Estimated by a model fitted to DFT

ML-predicted r²SCAN+rVV10 run on BaMgF4(010) (Cmc2_1) on top of KZnF3(110) (Pm-3m) finished: W_sep = 0.69 J m⁻²